Approximate values from a learned model for real and hypothetical materials.

formula, symmetry, theory, R at λ = 633 nm [%]
Sr5Bi3, C2/m, ML-r2SCAN meta-GGA, 35.5